Machine-learning estimates, not calculations

- cubic Ir(111) on top of trigonal BaMg2P2(0001): surrogate r²SCAN+rVV10 (remark: this method failed a lab check: work of separation) work per unit area to separate the interface into two free surfaces 2.24 J m-2
- tetragonal TaO2(100) on top of cubic LaPd3(111): surrogate r²SCAN+rVV10 work per unit area to separate the interface into two free surfaces 1.7 J m-2
- orthorhombic InI(001) on top of δ-ZnCl2(010): surrogate r²SCAN+rVV10 work per unit area to separate the interface into two free surfaces 0.39 J m-2
- MAX-phase Zr2InN(10-10) on top of rhombohedral KSmS2(10-14): surrogate r²SCAN+rVV10 (remark: this method failed a lab check: work of separation) work per unit area to separate the interface into two free surfaces 0.7 J m-2
- α-Pa(101) on top of 1T'-MoTe2(001): surrogate r²SCAN+rVV10 work per unit area to separate the interface into two free surfaces 1.99 J m-2
- P6/mmm NbAu2(11-20) on Fm-3m Co2MnGa(110): surrogate r²SCAN+rVV10 work per unit area to separate the interface into two free surfaces 4.05 J m-2
- cubic TiN(100) on top of cubic AcH2(111): surrogate r²SCAN+rVV10 work per unit area to separate the interface into two free surfaces 1.05 J m-2
- Sc(0001)–B-terminated TiB2(0001) interface: surrogate r²SCAN+rVV10 (remark: this method has passed no lab check, and failed one on pairs that react) reversible work per unit area to separate the interface into two free surfaces 6.08 J m-2
- tetragonal CuAu(101) on top of monoclinic ZnWO4(110): surrogate r²SCAN+rVV10 (remark: this method failed a lab check: work of separation) work per unit area to separate the interface into two free surfaces 0.97 J m-2
- tetragonal CdZnTe2(100) [zincblende (110)] on top of hexagonal CrSi2(10-10): surrogate r²SCAN+rVV10 work per unit area to separate the interface into two free surfaces 1.53 J m-2
- C15 ZrW2(110) on top of tetragonal W2B(101): surrogate r²SCAN+rVV10 work per unit area to separate the interface into two free surfaces 6.91 J m-2
- Pm-3m ZrRu(100) on Fm-3m RbBr(100): surrogate r²SCAN+rVV10 (remark: this method failed a lab check: work of separation) work per unit area to separate the interface into two free surfaces 0.7 J m-2